Approximate values: calculated results with some random noise added.

At the approximate r2SCAN level, the energy of an interstitial in bulk GaAs relative to the main interface site for AlAs on GaAs(001) with Cl incorporated interstitially at the interface (impurity sheet density 1.56×10¹⁴ cm⁻²) is about 0.3 eV.
The approximate r2SCAN data give the E(d = 4.48 Å) − E(nearest pair) for q = +2 (lowest found) for the (F_O–F_O) defect complex in bixbyite scandia as about 0.0 eV.
The approximate PBE0 functional places the (+/0) CTL above the VBM for the (La_Hf–Li_i) defect complex in monoclinic hafnia (No. 14) at about 0.66 eV.
Method: approximate r2SCAN; property: formation energy ΔEf per vacancy; structure: Re migration by the vacancy mechanism in Ni (Fm-3m, fcc, on Ni's site, paired with a vacancy of Ni); value: about 1.19 eV.
At the approximate r2SCAN (Ansatz, on VASP's structure, k points: 4) level, the shift in the Schottky barrier for electrons for a-Pt0.50Si0.50/Si interface model 1 with Se_Si in plane 1 (site 1, 4 Si in the first shell) is about -0.45 eV.
Turning to Sb on Si's site next to interstitial F in diamond cubic Si (Fd-3m), the approximate r2SCAN (2+/0) CTL above the VBM amounts to about -0.05 eV.
Going by approximate HSE06 with spin–orbit coupling, the conduction band offset Ec(In0.1875Al0.8125N) − Ec(Al0.625Ga0.375N) for the Al0.625Ga0.375N/In0.1875Al0.8125N interface on a (0001) GaN substrate should be -0.45 eV.
If you need the energy barrier for three-dimensional migration for Cr_i migration in zincblende gallium arsenide (singly positive, unpaired electrons: 5), approximate r2SCAN gives about 0.46 eV.
The table lists the approximate r2SCAN+rVV10 with HSE06 band edges hole barrier height for P4/nmm ZrSiSe(001) on Fm-3m HfO2(111) (remark: this method failed a lab check: a barrier's change between two metals on one substrate) as about 2.87 eV.
For Si migration by the vacancy mechanism in ZnS (F-43m, zinc-blende, on Zn's site, paired with a vacancy of Zn, charge 0), we find the approximate r2SCAN maximum saddle-point energy of jumps in which the solute moves to be about 2.0 eV.
